Properties predicted by machine learning (not simulated directly).

| compound | functional | remark | work per unit area to separate the interface into two free surfaces [J m⁻²] |
|---|---|---|---|
| BaSrTi2O6(110) [I4mm] [perovskite (100)] grown on LaOF(001) [P4/nmm] | ML-r2SCAN+rVV10 | this method failed a lab check | 1.81 |
| Si(100) [Fd-3m] grown on CuAu3(111) [Pm-3m] | ML-r2SCAN+rVV10 | this method failed a lab check | 2.47 |
| Im-3m Na(110) on P-62m Pd2Ge(10-10) | ML-r2SCAN+rVV10 | this method failed a lab check | 1.54 |
| Pt(111) [Fm-3m] grown on Sr2GeSe4(010) [Ama2], fit 2 | ML-r2SCAN+rVV10 | this method failed a lab check | 1.30 |
| NaCl(100) [Fm-3m] grown on Mg2PN3(100) [Cmc21], fit 2 | ML-r2SCAN+rVV10 | this method failed a lab check | 0.53 |
| Cmcm InPO4(010) on P-3m1 BaMg2P2(10-11) | ML-r2SCAN+rVV10 | this method failed a lab check | 0.97 |
| TiGe2(010) [Fddd] grown on MgTe2(100) [Pa-3] | ML-r2SCAN+rVV10 | this method failed a lab check | 0.90 |
| Ta2C(10-10) [P-3m1] grown on MoS2(0001) [R3m] | ML-r2SCAN+rVV10 | this method failed a lab check | 2.20 |
| V3Si(100) [Pm-3n] grown on HfTe2(0001) [P-3m1] | ML-r2SCAN+rVV10 | this method failed a lab check | 1.37 |
| Cs2GeF6(111) [Fm-3m] grown on PrNbO4(010) [C2/c] | ML-r2SCAN+rVV10 | this method failed a lab check | 0.38 |
| Pm-3m TiRu(100) on R-3c Fe2O3(0001) | ML-r2SCAN+rVV10 | this method failed a lab check | 4.06 |
| I4/mmm MoSi2(110) on Fm-3m LiCl(100) | ML-r2SCAN+rVV10 | this method failed a lab check | 0.44 |
| F-43m ZnS(100) on P213 RhSi(110) | ML-r2SCAN+rVV10 | this method failed a lab check | 1.41 |
| Ca2ZnN2(001) [I4/mmm] grown on SrMg2N2(0001) [P-3m1] | ML-r2SCAN+rVV10 | this method failed a lab check | 1.16 |
| NaNO3(0001) [R-3c] grown on Mg2GeO4(111) [Fd-3m] | ML-r2SCAN+rVV10 | this method failed a lab check | 1.41 |
| RbHoS2(10-14) [R-3m] grown on LiZnP(110) [F-43m] | ML-r2SCAN+rVV10 | this method failed a lab check | 0.69 |